Surrogate-model predictions

GaN, Si_N–Sn_Ga pair / estimated DFT-HSE06 / E_b (positive means attraction) for (Si_N–Sn_Ga)^{×} formed from Si_N′ + Sn_Ga^{•} 0.86 eV
baddeleyite-type HfO2, Cu_i–K_i pair / surrogate DFT-HSE06 / E_b (positive means attraction) for (Cu_i–K_i)^{••••} formed from Cu_i^{•••} + K_i^{•} -0.42 eV